At the ML-r2SCAN level, HfSn2S4 (P213) shows an isotopically pure average lattice thermal conductivity at 300 K (r2SCAN, BTE) of 0.7 W m⁻¹ K⁻¹. According to ML-r²SCAN+rVV10 with HSE06 band edges, the orthorhombic PtSi(011)/tetragonal TeO2(101) interface (remark: this method failed a lab check) has an n-type Schottky barrier of 1.4 eV. According to ML-r²SCAN+rVV10, Ag(001) on LiTaO3(11−20) (lithium niobate structure) (remark: this method failed a lab check) has a separation work of 0.7 J/m². At the ML-r²SCAN+rVV10 level, the (001) surface of Y3InS (Cmcm) shows an E_vac − E_F of 3.1 eV. According to ML-r²SCAN+U, BaTa6O11 (Cmcm) (remark: without LO-TO splitting) has a highest phonon wavenumber at q = 0 (without LO–TO splitting) of 743 cm⁻¹. According to ML-r2SCAN, La2Al9 (R-3c) has a predicted band gap of 0.0 eV. At the ML-r2SCAN level, Ba2Sr2BeO5 (barium strontium beryllium oxide) (Immm, No. 71) shows a m_h of 1.7 m_e. At the ML-r2SCAN level, Cl2O6Sr (Pbcn, No. 60) shows a r2SCAN electronic dielectric constant of 2.6. At the ML-HSE06 with spin–orbit coupling level, a Sn/Si0.3125Ge0.6875 heterostructure on Ge(001) (remark: this method failed a lab check) shows a ΔE_v (Sn relative to Si0.3125Ge0.6875) of 0.3 eV. At the ML-r²SCAN with HSE06's shift level, amorphous Si53Al31Ge16 oxide (remark: a learned potential made the glass; this method failed a lab check) shows a predicted optical band gap (Tauc) of 5.5 eV. At the ML-r2SCAN level, Mn3Zn3V2MoO14 (P321) (remark: without LO-TO splitting) shows a highest phonon wavenumber at q = 0 (without LO–TO splitting) of 879 cm⁻¹. At the ML model of the study of a defect (r²SCAN+rVV10, against HSE06's band edges) level, O_Te in ordered SnTe0.25S0.75 (P-1, No. 2) (remark: further charges may be stable) shows a defect formation energy for a midgap Fermi level, minimized over the allowed atomic chemical potentials of 0.9 eV. At the ML-r2SCAN level, Fe64RhSi63 (iron rhodium silicide) (Pm-3m, No. 221) shows a formation enthalpy of -0.3 eV per atom. According to ML-r2SCAN, neutral Vac_O in N2OZr2 (I4/mmm, No. 139) (O-rich) has a formation energy E_f of 6.4 eV. According to ML-r2SCAN, non-crystalline SiYON (33.6 at.% Si, 1.4 at.% Y, 56.6 at.% O and 8.5 at.% N) (remark: a learned potential made the glass) has a ΔE_form of -2.6 eV per atom. According to an ML model of the study of a defect (r²SCAN+rVV10, against HSE06's band edges), F_i in GaHgSbTe (R3m, No. 160) (remark: further charges may be stable) has a defect formation energy for a midgap Fermi level, minimized over the allowed atomic chemical potentials of 1.1 eV.